Machine-learning estimates, not calculations

- Fm$\bar{3}$m indium monotelluride (111) deposited on Pm$\bar{3}$m BaMoO$_3$(111): ML-estimated r2SCAN+rVV10 work per unit area to separate the interface into two free surfaces 1.83 J/m^2